compound  theory  remark  modulus of elasticity [GPa]
glassy (Al2O3)0.846(La2O3)0.077(ZrO2)0.077  ML-r2SCAN+rVV10  a learned potential made the glass  143
glassy (ZrO2)0.851(Nb2O5)0.149  ML-r2SCAN+rVV10  a learned potential made the glass  124
glassy Al0.75Si0.18Hf0.07O1.306N0.213  ML-r2SCAN+rVV10  a learned potential made the glass  155
glassy (ZnO)0.734(Bi2O3)0.266  ML-r2SCAN+rVV10  a learned potential made the glass  56
glassy Al0.69Si0.31O1.245N0.273  ML-r2SCAN+rVV10  a learned potential made the glass  150
glassy (Al2O3)0.52(P2O5)0.48  ML-r2SCAN+rVV10  a learned potential made the glass  76
amorphous Al73Hf27 oxynitride with 61% N  ML-r2SCAN+rVV10  a learned potential made the glass  186
glassy (ZrO2)0.44(TiO2)0.38(WO3)0.18  ML-r2SCAN+rVV10  a learned potential made the glass  104
amorphous Ta58Zr26Fe16 oxide  ML-r2SCAN+rVV10  a learned potential made the glass  101
melt-quenched amorphous Fe78Cr2P20  ML-r2SCAN  a learned potential made the glass; the modulus is about 15% above a fully relaxed glass's  148
amorphous Al96Ti4 oxide  ML-r2SCAN+rVV10  a learned potential made the glass  162
glassy (SiO2)0.451(HfO2)0.297(B2O3)0.099(SrO)0.154  ML-r2SCAN+rVV10  a learned potential made the glass  71
glassy (Al2O3)0.593(Lu2O3)0.142(MgO)0.23(La2O3)0.035  ML-r2SCAN+rVV10  a learned potential made the glass  130
amorphous Mg oxynitride with 94% N  ML-r2SCAN+rVV10  a learned potential made the glass  102
melt-quenched amorphous Ni81Zr9B10  ML-r2SCAN  a learned potential made the glass; the modulus is about 15% above a fully relaxed glass's  124
glassy (HfO2)0.838(SiO2)0.115(In2O3)0.047  ML-r2SCAN+rVV10  a learned potential made the glass  136
amorphous Hf48Si36Al16 oxide  ML-r2SCAN+rVV10  a learned potential made the glass  108
melt-quenched amorphous In72As8Sb20  ML-r2SCAN+rVV10  a learned potential made the glass  40.0
melt-quenched amorphous Co83Nb9B8  ML-r2SCAN  a learned potential made the glass; the modulus is about 15% above a fully relaxed glass's  161
glassy (Al2O3)0.326(SiO2)0.582(Y2O3)0.092  ML-r2SCAN+rVV10  a learned potential made the glass  99
glassy Ge51Si29As20  ML-r2SCAN+rVV10  a learned potential made the glass  81
glassy Co19Bi10Ta2P69  ML-r2SCAN  a learned potential made the glass; the modulus is about 15% above a fully relaxed glass's  81
amorphous Hf78Ti12Zr10 oxide  ML-r2SCAN+rVV10  a learned potential made the glass  147
glassy (La2O3)0.316(ZrO2)0.461(TiO2)0.224  ML-r2SCAN+rVV10  a learned potential made the glass  101
amorphous Zn68Al18As14 oxide  ML-r2SCAN+rVV10  a learned potential made the glass  92
amorphous Ni76Co11Si6O7 at 2.525 g/cm³  ML-r2SCAN+rVV10  a learned potential made the glass  164
glassy (SiO2)0.817(Al2O3)0.107(B2O3)0.077  ML-r2SCAN+rVV10  a learned potential made the glass  65
glassy (ZnO)0.45(GeO2)0.35(HfO2)0.13(SnO2)0.07  ML-r2SCAN+rVV10  a learned potential made the glass  95
glassy Ta7B7N86  ML-r2SCAN  a learned potential made the glass; the modulus is about 15% above a fully relaxed glass's  49.6
glassy (GeO2)0.89(SiO2)0.06(SnO2)0.05  ML-r2SCAN+rVV10  a learned potential made the glass  45.6
glassy (HfO2)0.71(WO3)0.29  ML-r2SCAN+rVV10  a learned potential made the glass  95
amorphous Ge37Al34Ta29 oxide  ML-r2SCAN+rVV10  a learned potential made the glass  83